crystal; theory; remark; result
ZnPtF₆(011̄2)/hexagonal MoS₂(0001) heterojunction; ML-r²SCAN+rVV10 with HSE06 band edges; -; valence offset (film less substrate) -3.70 eV
amorphous As62B32P6 oxide; ML-r²SCAN+rVV10; a learned potential made the glass; Young's modulus 42.2 GPa